Q: What does ML-r2SCAN+rVV10 with HSE06 band edges give for In(101) on LaGaO3(010) (orthorhombic perovskite structure)?
A: The Schottky barrier Φ_n is 2.39 eV.